Predictions of a model fitted to DFT for known or invented materials:

With ML-DFT (r2SCAN), we obtain for CrNbVZn (F-43m) a r.m.s. Fermi speed of 2.99 ×10⁵ m/s. With ML-DFT (r2SCAN), we obtain for GaSb4RhS (#14) a r.m.s. Fermi speed of 3.77 ×10⁵ m/s. With ML-DFT (r2SCAN), we obtain for SrCuIn (#62) a r.m.s. Fermi speed of 4.90 ×10⁵ m/s. Calculations on Y2Pd4Pt3 (#64) with ML-DFT (r2SCAN) yield a r.m.s. Fermi speed of 3.65 ×10⁵ m/s. Calculations on La2Au7Al3 (#10) with ML-DFT (r2SCAN) yield a r.m.s. Fermi speed of 6.22 ×10⁵ m/s. With ML-DFT (r2SCAN), we obtain for CaBe3P2 (#12) a r.m.s. Fermi speed of 4.21 ×10⁵ m/s. Calculations on NdNi9In2 (P4/mbm) with ML-DFT (r2SCAN) yield a r.m.s. Fermi speed of 2.50 ×10⁵ m/s. Calculations on Ba2SrFePd3Pt2 (#8) with ML-DFT (r2SCAN) yield a r.m.s. Fermi speed of 3.17 ×10⁵ m/s. With ML-DFT (r2SCAN), we obtain for Pt3AgSb8 (#148) a r.m.s. Fermi speed of 5.21 ×10⁵ m/s. Calculations on Ca3TbAu2As4 (R-3m) with ML-DFT (r2SCAN) yield a r.m.s. Fermi speed of 4.69 ×10⁵ m/s. Calculations on SnTiTe4 (#12) with ML-r2SCAN+rVV10 yield a r.m.s. Fermi speed of 4.36 ×10⁵ m/s. Calculations on Pt5Zn4Ga (P4/mmm) with ML-DFT (r2SCAN) yield a r.m.s. Fermi speed of 11.1 ×10⁵ m/s. With ML-DFT (r2SCAN), we obtain for Sc5Ru6Ti (Immm) a r.m.s. Fermi speed of 5.58 ×10⁵ m/s. Calculations on FeCu4In5 (#123) with ML-DFT (r2SCAN) yield a r.m.s. Fermi speed of 8.5 ×10⁵ m/s. Calculations on NbHf9In2 (P4/mmm) with ML-DFT (r2SCAN) yield a r.m.s. Fermi speed of 2.41 ×10⁵ m/s. With ML-DFT (r2SCAN), we obtain for Fe3Co7Pd9 (#12) a r.m.s. Fermi speed of 4.71 ×10⁵ m/s. With ML-DFT (r2SCAN), we obtain for La2ZnCo4Cu2Ge10 (#44) a r.m.s. Fermi speed of 3.67 ×10⁵ m/s. With ML-DFT (r2SCAN), we obtain for PdPt5 (#123) a r.m.s. Fermi speed of 4.34 ×10⁵ m/s. Calculations on Pt2Cu (#194) with ML-DFT (r2SCAN) yield a r.m.s. Fermi speed of 5.53 ×10⁵ m/s. Calculations on PdZr2Te4 (#227) with ML-DFT (r2SCAN) yield a r.m.s. Fermi speed of 3.02 ×10⁵ m/s. With ML-DFT (r2SCAN), we obtain for Hf3NH4 (#166) a r.m.s. Fermi speed of 5.74 ×10⁵ m/s. Calculations on LuHf5C6 (#12) with ML-DFT (r2SCAN) yield a r.m.s. Fermi speed of 6.97 ×10⁵ m/s. Calculations on Na2Ag3OF12 (#181) with ML-DFT (r2SCAN) yield a r.m.s. Fermi speed of 0.85 ×10⁵ m/s. Calculations on Be6Nb4Ga4Co4Pt (P-1) with ML-DFT (r2SCAN) yield a r.m.s. Fermi speed of 2.40 ×10⁵ m/s. Calculations on Hf4Ru5Ge (P4/mmm) with ML-DFT (r2SCAN) yield a r.m.s. Fermi speed of 6.19 ×10⁵ m/s. With ML-DFT (r2SCAN), we obtain for Y10NiIrPt4 (#2) a r.m.s. Fermi speed of 2.16 ×10⁵ m/s. Calculations on LaY3Mg2Si4 (#146) with ML-DFT (r2SCAN) yield a r.m.s. Fermi speed of 2.92 ×10⁵ m/s. With ML-DFT (r2SCAN), we obtain for Ag2CuF5 (#55) a r.m.s. Fermi speed of 0.94 ×10⁵ m/s. With ML-r2SCAN+rVV10, we obtain for TeBi (#71) a r.m.s. Fermi speed of 11.9 ×10⁵ m/s. Calculations on MoCrP3 (#12) with ML-DFT (r2SCAN) yield a r.m.s. Fermi speed of 2.68 ×10⁵ m/s. Calculations on NaCuSb (C2/m) with ML-DFT (r2SCAN) yield a r.m.s. Fermi speed of 6.18 ×10⁵ m/s. With ML-DFT (r2SCAN), we obtain for Tm2Co2Si2C (#12) a r.m.s. Fermi speed of 3.18 ×10⁵ m/s.